Estimated by a model fitted to DFT

According to ML-predicted HSE, an Y atom occupying a Hf lattice site complexed with an interstitial Co atom in o-hafnium dioxide (space group No. 29) has an E_bind (> 0 is attractive) for Y_Hf^- + Co_i^3- -> (Y_Hf-Co_i)^4- of -0.01 eV. According to estimated HSE, a Br atom occupying a N lattice site complexed with an interstitial Co atom in aluminium nitride (AlN) has an E_bind (> 0 is attractive) for Br_N^2+ + Co_i^+ -> (Br_N-Co_i)^3+ of -1.13 eV. At the surrogate r²SCAN level, the Ni–vacancy pair moving on the C sublattice in 3C-carborundum (space group No. 216) (charge state 0) shows a migration barrier of 4.96 eV. According to estimated HSE, a Sc atom occupying a Zr lattice site complexed with an O self-interstitial in m-zirconium oxide has an E_bind (> 0 is attractive) for Sc_Zr^- + O_i^0 -> (Sc_Zr-O_i)^- of 0.18 eV. At the ML-predicted HSE level, a F atom occupying an O lattice site complexed with an interstitial Cu atom in quartz (silicon dioxide) (space group No. 154) shows an E_bind (> 0 is attractive) for F_O^- + Cu_i^- -> (F_O-Cu_i)^2- of 0.07 eV. At the ML-predicted HSE level, Mg on Ga's site next to Sr on Ga's site in zinc-blende GaAs (space group F-43m) (remark: shallow levels aren't counted) shows an E(+/0) - E_VBM of 0 eV. According to ML-predicted r²SCAN, migration of the Au interstitial in β-gallia (space group No. 12) (charge state +2) has a migration barrier of 0.66 eV. At the ML-HSE level, a Mg atom occupying an In lattice site complexed with an O self-interstitial in monoclinic indium gallium zinc oxide (InGaZnO4) (space group No. 10) (ordered alloy structure) (remark: shallow levels aren't counted) shows an E_CBM - E(+/0) of 2.63 eV. According to ML-predicted HSE, a C atom occupying a Zn lattice site complexed with a Ga atom occupying a Zn lattice site in zinc(II) oxide (ZnO) has an E_bind (> 0 is attractive) for EF at the CBM of 0.28 eV. At the ML-predicted r²SCAN level, the Cu–vacancy pair moving on the Al sublattice in corundum aluminium oxide (space group No. 167) (charge state -5) shows a migration barrier of 2.26 eV. At the ML-predicted r²SCAN level, Zr migration by the interstitial mechanism in CdTe (space group F-43m) (zinc-blende, charge 0) shows a migration barrier of 1.06 eV. At the ML-HSE level, a Li atom occupying a Be lattice site complexed with a Si atom occupying a Be lattice site in bromellite (beryllia) (remark: shallow levels aren't counted) shows an E_CBM - E(+/−) of 2.68 eV. According to ML-estimated HSE, a Li atom occupying a Ga lattice site complexed with a W atom occupying a Ga lattice site in gallium(III) nitride (GaN) has an E_bind (> 0 is attractive) for EF at the CBM of 0.95 eV. According to estimated HSE, a Cd atom occupying a Zr lattice site complexed with an interstitial Li atom in monoclinic hafnium zirconate (HfZrO4) (space group No. 7) (ordered alloy structure) has an E_bind (> 0 is attractive) for neutral defects of 4.86 eV. At the ML-r²SCAN level, migration of the Ga interstitial in fluorite-type calcium difluoride (space group No. 225) (charge state +1) shows a migration barrier of 1.21 eV. At the ML-estimated r²SCAN level, Lu migration by the interstitial mechanism in Sc2O3 (space group Ia-3) (bixbyite, charge +3) shows a migration barrier of 2.21 eV.